Estimated by a model fitted to DFT

estimated r2SCAN predicts that interstitial Ta diffusion in GaAs (space group F-43m) (zinc-blende, charge +3) has a kinetic barrier to long-range diffusion of 1.73 eV. ML-predicted r2SCAN gives the +2 state of interstitially diffusing Pd in GaP (space group F-43m) (zinc-blende) a kinetic barrier to long-range diffusion of 0.85 eV. surrogate r2SCAN predicts that interstitial He in CoSi2 (space group Fm-3m) (fluorite-type) has a migration barrier of 0.52 eV. surrogate r2SCAN gives interstitial hafnium diffusion in CaF2 (space group Fm-3m) (fluorite-type, charge +2) a migration enthalpy of 2.23 eV. ML-predicted r2SCAN predicts that the interstitial In atom in the 0 charge state in silicon has a kinetic barrier to long-range diffusion of 1.13 eV. ML-predicted r2SCAN predicts that W-site Mn with an adjacent W vacancy in bcc W has an activation energy for migration of 1.95 eV. surrogate HSE06 predicts that Sr_Mg + V_Mg complex carrying total charge -2 in MgO (space group Fm-3m) (rock-salt) has a rate-limiting migration barrier of 2.43 eV. surrogate r2SCAN gives the 0 state of interstitial Pt atoms in zircon, ZrSiO4 a long-range migration barrier of 0.62 eV. ML-HSE06 gives the +2 state of the interstitial Ca atom in zinc-blende GaSb a kinetic barrier to long-range diffusion of 1.31 eV. surrogate HSE06 gives Mo atom at an interstitial site, q = +3 in ZnTe (zinc-blende) a migration barrier of 1.55 eV. surrogate r2SCAN gives the interstitial Pt atom carrying total charge +2 in InGaAs2 (space group P-4m2) (ordered zinc-blende) a migration enthalpy of 0.69 eV. ML-estimated r2SCAN predicts that Cr on the Au site paired with a Au vacancy in Au (space group Fm-3m) (fcc) has a diffusion barrier of 0.73 eV. estimated r2SCAN gives substitutional P on the O sublattice diffusing with a O vacancy [-1] in In2O3 (bixbyite) a diffusion barrier of 2.79 eV. ML-estimated HSE06 gives vacancy-mediated Sc diffusion in SiC (space group P63mc) (4H, on Si's site, paired with a vacancy of Si, charge 0) a rate-limiting migration barrier of 5.65 eV. ML-r2SCAN predicts that mobile interstitial Re carrying total charge +2 in rhombohedral LaAlO3 has a migration barrier of 2.14 eV. surrogate r2SCAN gives interstitial Mn atoms with charge +1 in monoclinic ZrO2 a diffusion barrier of 2.86 eV.